| crystal | space group | case | theory | remark | result |
|---|---|---|---|---|---|
| amorphous yttrium silicon titanium oxide (Si/(Y+Si+Ti) = 0.39, Ti/(Y+Si+Ti) = 0.03) | - | - | ML-DFT-r2SCAN | a learned potential made the glass | estimated Eg including tail states 4.0 eV |
| V₅ZrAg₂Te₈ | P-1 | Zr vacancy | ML-r2SCAN with HSE06 band edges | further charges may be stable | (+1/0) thermodynamic transition level above the valence band edge 0.0 eV |
| NaP₅ | Pnma | - | ML-DFT-r2SCAN | - | shear elastic modulus 16 GPa |
| monolayer HfS2 on Ru(10-11) | - | - | ML-r2SCAN+rVV10 with HSE06 band edges | this method failed a lab check | electron Schottky barrier 0.5 eV |
| GaPdMg₄ | C2/c | - | ML-DFT-r2SCAN | - | formation energy per atom -0.3 eV/atom |
| crystalline Ti3MoN4 on amorphous ZrO2 with 4.5 O/nm² between them | - | - | ML-DFT-r2SCAN | a learned potential made the glass; this method failed a lab check | effective work function 4.8 eV |
| β-Lu₀.₂₅In₀.₅Sc₁.₂₅O₃–β-Ga₁.₇₅In₀.₂₅O₃ heterointerface, strained to β-Ga₂O₃ (001) | - | - | an ML model of a dielectric-dependent hybrid with spin–orbit coupling | this method failed a lab check | conduction-band offset (β-In₀.₂₅Ga₁.₇₅O₃ minus β-Lu₀.₂₅In₀.₅Sc₁.₂₅O₃) -1.5 eV |
| β-In₀.₅Al₁.₅O₃–β-AlGaO₃ heterointerface, strained to β-Al₁.₅Ga₀.₅O₃ (001) | - | - | an ML model of a dielectric-dependent hybrid with spin–orbit coupling | this method failed a lab check | conduction-band offset (β-AlGaO₃ minus β-Al₁.₅In₀.₅O₃) 0.3 eV |